Approximate values from a learned model (not first-principles results)

When B2WZn (Amm2) is calculated with ML-DFT (r2SCAN), the plasma frequency along the direction where it is highest is 5.57 eV.
When Ba2SrMn6Ir3 (R3m) is calculated with ML-DFT (r2SCAN), the plasma frequency along the direction where it is highest is 2.23 eV.
We ran ML-DFT (r2SCAN) on GaIn3Sr2 (Fmmm) and found that its plasma frequency along the direction where it is highest is 3.91 eV.
We ran ML-DFT (r2SCAN) on MnSnNiPt (Pmmm) and found that its plasma frequency along the direction where it is highest is 6.25 eV.
We ran ML-DFT (r2SCAN) on Ge2RhSc2 (P4/mbm) and found that its plasma frequency along the direction where it is highest is 3.88 eV.
We ran ML-DFT (r2SCAN) on PtRh2Ru3 (P-1) and found that its plasma frequency along the direction where it is highest is 6.78 eV.
When Co5Pt (C2/m) is calculated with ML-DFT (r2SCAN), the plasma frequency along the direction where it is highest is 6.70 eV.
When HfPd4Zn8 (I4/mmm) is calculated with ML-DFT (r2SCAN), the plasma frequency along the direction where it is highest is 5.41 eV.
When Ta2V3Os (R-3m) is calculated with ML-DFT (r2SCAN), the plasma frequency along the direction where it is highest is 4.19 eV.
We ran ML-DFT (r2SCAN) on Sr2CuFC (P4/mmm) and found that its plasma frequency along the direction where it is highest is 3.67 eV.
When LuNTiZr2 (P4/mmm) is calculated with ML-DFT (r2SCAN), the plasma frequency along the direction where it is highest is 3.02 eV.
When Ir3NiSi2 (Pmc21) is calculated with ML-DFT (r2SCAN), the plasma frequency along the direction where it is highest is 3.13 eV.
When CuNiSc4Si6 (Fmm2) is calculated with ML-DFT (r2SCAN), the plasma frequency along the direction where it is highest is 3.48 eV.
When Ga8In2Zn (P4/mmm) is calculated with ML-DFT (r2SCAN), the plasma frequency along the direction where it is highest is 8.29 eV.
We ran ML-DFT (r2SCAN) on BCu4Rh8Th4Y3 (R3m) and found that its plasma frequency along the direction where it is highest is 2.88 eV.
We ran ML-DFT (r2SCAN) on Co5NaSn7 (P21/c) and found that its plasma frequency along the direction where it is highest is 2.46 eV.
We ran ML-DFT (r2SCAN) on Be7Si5Ti5Zr3 (P3m1) and found that its plasma frequency along the direction where it is highest is 2.79 eV.
We ran ML-DFT (r2SCAN) on MnNi4Zn7 (Cm) and found that its plasma frequency along the direction where it is highest is 4.74 eV.
When GePt5Sn (P4/mmm) is calculated with ML-DFT (r2SCAN), the plasma frequency along the direction where it is highest is 2.91 eV.
When MoSi2W (I-4m2) is calculated with ML-DFT (r2SCAN), the plasma frequency along the direction where it is highest is 3.53 eV.
When Mo3Nb2Ti3 (Immm) is calculated with ML-DFT (r2SCAN), the plasma frequency along the direction where it is highest is 6.41 eV.
We ran ML-DFT (r2SCAN) on AgRu2Ti3 (P4/mmm) and found that its plasma frequency along the direction where it is highest is 3.94 eV.
When Au8Ga5Hf3Pd2Sn2 (Immm) is calculated with ML-DFT (r2SCAN), the plasma frequency along the direction where it is highest is 4.73 eV.
When CaIr4Sb3SnSr (P4/mmm) is calculated with ML-DFT (r2SCAN), the plasma frequency along the direction where it is highest is 3.94 eV.